Ga5AgS8 (I-4) by ML-r²SCAN → m$_{e}$* 0.258 m₀
CaTb$_{2}$H$_{10}$C$_{12}$O$_{18}$ (P1, no. 1), absolute temperature 300 K by ML-r2SCAN+rVV10 → isotopically pure κ$_{ph}$ 1.82 W m⁻¹ K⁻¹
MgS0.5625Te0.4375/In0.5Al0.125Ga0.375As on GaSb(001) by ML-HSE06 + spin-orbit coupling (remark: this method failed a lab check) → band offset VBM(MgS$_{0.5625}$Te$_{0.4375}$) − VBM(In$_{0.5}$Al$_{0.125}$Ga$_{0.375}$As) -1.05 eV
Fr6SrLi2Mn3O12 (Cmc21) by ML-r2SCAN+U → optical permittivity ε$_{opt}$ 3.46